{"formula": "tetragonal CrGeO5", "sg": "P4/n", "xc": "ML-PBE0", "static relative permittivity": 10}
{"formula": "tetragonal Sc10Se19", "sg": "P4_2/n", "xc": "ML-HSE06 hybrid DFT", "estimated energy band gap [eV]": 0.4}
{"formula": "Sc2S3(001) [Fddd]/KBiS2(10-11) [R-3m] interface", "xc": "ML-r2SCAN+rVV10 with HSE06 band edges", "valence band discontinuity ΔEv (positive if higher in the film) [eV]": 0.1}
{"formula": "orthorhombic bismuth(III) oxide", "sg": "Pccn", "case": "point defect Mg_Bi", "xc": "ML-r2SCAN with HSE06 band edges", "remark": "further charges may be stable", "(1-/0) thermodynamic transition level above the valence band edge [eV]": 0.7}
{"formula": "cubic AcRhO3", "sg": "Pm-3m", "case": "(310)-oriented surface", "xc": "ML-r2SCAN meta-GGA", "electron work function [eV]": 4.3}
{"formula": "copper", "case": "Zn in dilute solid solution", "xc": "ML-r2SCAN meta-GGA", "heat of solution ΔH_sol from the pure element [eV]": -0.3}
{"formula": "K3BP2", "sg": "P4/mbm", "case": "neutral B vacancy, B-rich", "xc": "ML-r2SCAN meta-GGA", "formation enthalpy [eV]": 1.5}
{"formula": "monoclinic gold monosulfide", "sg": "C2/c", "case": "point defect Li_Au, at the defect's most favorable μ limit", "xc": "ML-r2SCAN+rVV10 with HSE06 band edges", "remark": "further charges may be stable", "formation energy for EF in the middle of the band gap [eV]": 0.6}
{"formula": "tetragonal NaTl2SbSe4", "sg": "I-4", "xc": "ML-r2SCAN+rVV10", "effective mass of holes [m_e]": 0.8}
{"formula": "orthorhombic Rb5Tl5Se9S6", "sg": "Cmc2_1", "xc": "ML-r2SCAN+rVV10", "electron band mass [m_e]": 0.6}
{"formula": "rhombohedral Au6Zn8Ge", "sg": "R-3", "case": "(0001)-oriented surface", "xc": "ML-BEEF-vdW, on RPBE's structures", "adsorption energy ΔE_H calculated with the BEEF-vdW functional [eV]": 0.3}
{"formula": "rhombohedral Rb2Pb(SeO4)2", "sg": "R-3m", "case": "(0001)-oriented surface", "xc": "ML-r2SCAN+rVV10", "γ_surf [J/m²]": 0.4}
{"formula": "orthorhombic CrTi23O48", "sg": "Pmmm", "case": "(010)-oriented surface", "xc": "ML-r2SCAN+U", "γ_surf [J/m²]": 0.9}
{"formula": "hexagonal Cs2PbGe3O9", "sg": "P6_3/m", "xc": "ML-HSE06 hybrid DFT", "ΔEf [eV per atom]": -1.6}
{"formula": "rhombohedral AlNb2Co9", "sg": "R-3m", "xc": "ML-r2SCAN meta-GGA", "free-carrier plasma frequency [eV]": 2.8}
{"formula": "monoclinic Ca2AlSbO6", "sg": "P2_1/c", "case": "point defect Ca_Al, at the defect's most favorable μ limit", "xc": "ML-r2SCAN with HSE06 band edges", "remark": "further charges may be stable", "formation energy for EF in the middle of the band gap [eV]": 1.7}